{"compound": "Ba₃Hf₂NF₁₁", "space_group": "Cmcm", "method": "ML-r²SCAN", "phonon free energy at 100 K [meV/atom]": 42.7}
{"compound": "SiTi2Pd9", "space_group": "P4/mmm", "method": "ML-r²SCAN", "bulk modulus −V(∂P/∂V) [GPa]": 199}
{"compound": "Sr₂ZnCr₂FeO₁₀", "space_group": "R-3", "method": "ML-r²SCAN", "largest phonon frequency in the Brillouin zone [1/cm]": 922}
{"compound": "Sr₃Pd₄Ge₄", "space_group": "Immm", "method": "ML-r²SCAN", "lowest volume plasmon energy E_p [eV]": 12.6}
{"compound": "CuFeScO4", "space_group": "Cc", "method": "ML-r2SCAN+U shifted to the HSE06 gap", "Δn (long-wavelength limit)": 0.124}
{"compound": "SrV₂O₆", "space_group": "P-31m", "method": "ML-HSE", "birefringence Δn": 0.638}
{"compound": "Ge₁₇H₁₉ClN₂O", "space_group": "P-1", "method": "ML-r2SCAN with spin–orbit coupling", "conduction-band spin splitting [meV]": 0.0}
{"compound": "Ta₁₂GaRh₅W₅", "space_group": "I4mm", "method": "ML-r²SCAN", "percentage of solar radiation absorbed by an opaque slab [%]": 38.0}
{"compound": "InCrTeO₆", "space_group": "P-31c", "method": "ML-r2SCAN+U", "logarithmic volume derivative of the magnetic moment": 0.12}
{"compound": "NaLiBaF₄", "space_group": "Cmcm", "method": "ML-r2SCAN with spin–orbit coupling", "hole-band spin splitting [meV]": 0.00}
{"compound": "Mg2Sn3Zn", "space_group": "R-3m", "method": "ML-r²SCAN", "elastic stiffness C33 [GPa]": 80}
{"compound": "Co₂RuGa", "space_group": "Fm-3m", "method": "ML-r²SCAN", "Fermi-surface rms average of v_F [×10⁵ m/s]": 5.29}